ML estimates for known or invented materials (not simulated directly)

monolayer WSSe (Se side down) on NiTe2 was studied in ML-r²SCAN+rVV10, where its unrelaxed work of separation W_sep equals 0.30 J m⁻².
Within an ML model of a dielectric-dependent hybrid+SOC, the Sr0.5Ca0.5Zr0.75Sn0.25O3–Ba0.5Sr0.5HfO3 heterointerface, coherently strained to (001)-oriented PbHfO3 (remark: this method failed a lab check) is found to have a band offset VBM(Sr0.5Ca0.5Zr0.75Sn0.25O3) − VBM(Ba0.5Sr0.5HfO3) of -0.10 eV.
Within ML-r²SCAN, amorphous Si81Sc10Al9 oxynitride with 34% N (remark: a learned potential made the glass) is found to have a predicted E_gap (incl. tail states) of 3.19 eV.
Within ML-r²SCAN+rVV10, amorphous Ge16As46Se38 (remark: a learned potential made the glass) is found to have a modulus of elasticity of 21.2 GPa.
amorphous Sn0.8Be0.2O1.8 on GaAs was studied in ML-r²SCAN with hybrid band edges (remark: a learned potential made the glass; this method failed a lab check), where its electron injection barrier equals -0.94 eV.
Within ML-HSE, Cd9Be2Mn2As2Se10 in I4/mmm is found to have a predicted energy gap of 0.84 eV.
Within ML-r²SCAN, Nb4Ga3 in P6/mmm is found to have a free-carrier plasma frequency of 4.04 eV.
Within ML-r²SCAN+rVV10, P-31c Ti3O(0001) on P213 CoSi(100) (remark: this method failed a lab check) is found to have a work of separation of 4.73 J m⁻².
Within ML-r²SCAN+rVV10, cubic Mo3Si (111) on a scheelite-type SrZnF4 (001) substrate (remark: this method failed a lab check) is found to have a work of separation of 1.41 J m⁻².
CaB3O4(OH)3·H2O in P21 was studied in ML-r²SCAN, where its conduction-band effective mass equals 0.58 m_e.
Tc solute in Mo at 550 K was studied in ML-r²SCAN, where its ΔG_seg at grain boundaries equals -0.39 eV.
ML HfSe2/Ta2Se was studied in ML-r²SCAN+rVV10 with HSE06 band edges (remark: this method failed a lab check), where its barrier height Φ_Bn equals 0.18 eV.
amorphous Ge20As15S65 was studied in ML-r²SCAN+D3 (remark: a learned potential made the glass), where its formation energy E_f equals -0.19 eV/atom.
Mg2Rh9Ir in P4/mmm was studied in ML-GGA-PBEsol, where its shear modulus equals 116 GPa.
The (100) surface of CsNH2SO3 in Pnma was studied in ML-r²SCAN, where its E_surf equals 0.18 J m⁻².
Within ML-r²SCAN+rVV10, amorphous Hf69Zr19Ti8Sr4 oxide (remark: a learned potential made the glass) is found to have a dens. of 8.11 g/cm³.
The dilute point defect N_C in C (carbon) in P63/mmc was studied in ML-r²SCAN+rVV10, where its enthalpy of dissolution of the solute from its elemental form equals 1.02 eV.
Within ML-r²SCAN+U, the HgCaW3O8 (11-20) surface in P63mc is found to have a valence band maximum below the vacuum level of 5.38 eV.
Within ML-r²SCAN+rVV10, NbTe2 (2L) (remark: this method failed a lab check) is found to have a work of separation of 0.452 J m⁻².
Within ML-r²SCAN with HSE06 band edges, the point defect V_O in Lu2SnO5 in C2/c (optimal growth conditions for forming the defect) (remark: further charges may be stable) is found to have a defect formation energy at mid-gap of 1.18 eV.
a-Zr0.9Hf0.1O2 deposited on 4H-SiC was studied in ML-r²SCAN with hybrid band edges (remark: a learned potential made the glass; this method failed a lab check), where its electron injection barrier equals 0.34 eV.
AcMgSi in P4/nmm was studied in ML-r²SCAN, where its bulk modulus B equals 54 GPa.
Within ML-HSE, the point defect As_i in Li3AsO4·8H2O in P1 (remark: further charges may be stable) is found to have a (0/1+) thermodynamic transition level above the valence band edge of 4.09 eV.
In0.5Ga0.5As0.9375Sb0.0625/InAs on GaSb(110) was studied in ML-HSE06+SOC (remark: this method failed a lab check), where its band offset CBM(InAs) − CBM(In0.5Ga0.5As0.9375Sb0.0625) equals 0.08 eV.
Within ML-r²SCAN+rVV10, amorphous 69.3ZrO2·30.7P2O5 (remark: a learned potential made the glass) is found to have a modulus of elasticity of 79 GPa.
ZrTiSe4 in P-3m1 (temperature: 300) was studied in ML-r²SCAN+rVV10, where its isotopically pure average lattice thermal conductivity at 300 K (r2SCAN, BTE) equals 5.6 W/(m·K).
Within ML-PBEsol+U, K5CoZrNbO5F6 in P-421m (remark: without LO-TO splitting) is found to have a maximum zone-center phonon frequency (no LO-TO splitting) of 787 1/cm.
Within ML-r²SCAN+rVV10, amorphous As32Hf36Ga32 (remark: a learned potential made the glass) is found to have a modulus of elasticity of 92 GPa.
the In0.375Ga0.625As0.5P0.5–Al0.6875Ga0.3125As0.3125Sb0.6875 heterointerface, coherently strained to (001)-oriented AlAs0.25P0.75 was studied in ML-HSE06+SOC (remark: this method failed a lab check), where its band offset VBM(In0.375Ga0.625As0.5P0.5) − VBM(Al0.6875Ga0.3125As0.3125Sb0.6875) equals -0.76 eV.
TcCo2Pt in Cmcm was studied in ML-r²SCAN, where its free-carrier plasma frequency equals 3.03 eV.
amorphous Fe51Co7Hf6B36 was studied in ML-r²SCAN (remark: a learned potential made the glass), where its dens. equals 7.97 g/cm³.
Within ML-r²SCAN with hybrid band edges, amorphous Hf0.9Tm0.1O1.95 on InP (remark: a learned potential made the glass; this method failed a lab check; 4f levels left out) is found to have an electron injection barrier of 2.65 eV.